Estimated by a model fitted to DFT

ML-predicted r2SCAN+rVV10 run on R-3m Ti5Al2C3(0001) on Im-3m V(111) finished: work of separation = 4.02 J/m²
ML-predicted r2SCAN+rVV10 run on film of Pt2Ge(10-11) (P-62m) on NiSi(001) (Pnma) finished: work of separation = 3.06 J/m²